ML-r2SCAN predicts that cubic WAl₂N₄ in #227 has a ρ_calc of 6.96 g/cm³.
ML-r2SCAN predicts that RuPd2Fe3 in P4/mmm has a volume of 13.5 Å³/atom.